MnRh2Zn3 [I-4m2] by ML-r2SCAN => Young modulus 156 GPa
IrSr2 [Pnma] by ML-r2SCAN => Young modulus 43 GPa
Sr2Zn3Ga4Pt [P-4m2] by ML-r2SCAN => Young modulus 78 GPa
CdSc2N [Cmcm] by ML-r2SCAN+rVV10 => Young modulus 158 GPa
TmNd3O6 [R-3] by ML-r2SCAN => Young modulus 142 GPa
TaNb8O [Immm] by ML-r2SCAN => Young modulus 150 GPa
VUNaO6 [P21/c] by ML-r2SCAN+rVV10 => Young modulus 60 GPa
Rh9La2Sr [R-3m] by ML-r2SCAN => Young modulus 122 GPa